amorphous Si24.1Na7.4Ti5.6O63 was studied in ML-r²SCAN with HSE06's shift (remark: a learned potential made the glass; this method failed a lab check), where its estimated Eg (Tauc) equals 4.7 eV.

Within ML-r2SCAN, BaCu4S3 (Cmcm) is found to have an electron effective mass m* of 0.4 m_e.